CrBe19O20 (P-4m2) was studied in ML-r2SCAN+U, where its distance to the next conduction band of its spin equals 0.1 eV.
Within ML-DFT-r2SCAN, AlIrNb (P6_3/mmc) is found to have a transverse sound speed of 2.7 km/s.
Within ML-DFT-r2SCAN, YBi(PO4)2 (I-4m2) is found to have an electron density of states mass of 2.5 m_e.
Within ML-r2SCAN+rVV10 shifted to the HSE06 gap, TcTlKCl6 (P-31c) is found to have a refractive index at 589 nm (across c) of 2.0.